Values estimated by a neural network (not simulated directly).

glassy aluminum-tellurium-sulfur (14 at.% Al, 48 at.% Te and 38 at.% S) was studied in ML-r2SCAN (remark: a learned potential made the glass), where its ε_s equals 23.3.

Within ML-r2SCAN, amorphous In79Al14Sn7 oxide (remark: a learned potential made the glass) is found to have an ε_s of 15.2.

glassy Si0.863N0.138:H (20 at.% H, mass density 2.564 g cm⁻³) was studied in ML-r2SCAN (remark: a learned potential made the glass), where its ε_s equals 15.8.

Within ML-r2SCAN, glassy Zn38.1Si5.6Al2.8O53.5 (remark: a learned potential made the glass) is found to have an ε_s of 10.9.

glassy germanium-arsenic-antimony-selenium (16 at.% Ge, 9 at.% As, 16 at.% Sb and 59 at.% Se) was studied in ML-r2SCAN (remark: a learned potential made the glass), where its ε_s equals 13.9.

Within ML-r2SCAN, glassy Si19.6B7.3Ba5.8Ca5.8O61.6 (remark: a learned potential made the glass) is found to have an ε_s of 7.13.

glassy Y25.6Zr12O62.4 was studied in ML-r2SCAN (remark: a learned potential made the glass), where its ε_s equals 20.3.

amorphous Te87La13 oxide was studied in ML-r2SCAN (remark: a learned potential made the glass), where its ε_s equals 21.6.

glassy zinc-germanium-antimony-selenium (13 at.% Zn, 21 at.% Ge, 52 at.% Sb and 14 at.% Se) was studied in ML-r2SCAN (remark: a learned potential made the glass), where its ε_s equals 31.4.

glassy Sn23.4In7.3Ge2.1Ga2.1O65.1 was studied in ML-r2SCAN (remark: a learned potential made the glass), where its ε_s equals 14.5.

Within ML-r2SCAN, glassy Si23.5Ge5.8B4.8O65.9 (remark: a learned potential made the glass) is found to have an ε_s of 3.99.

amorphous Sn59Ge26In15 oxide was studied in ML-r2SCAN (remark: a learned potential made the glass), where its ε_s equals 13.4.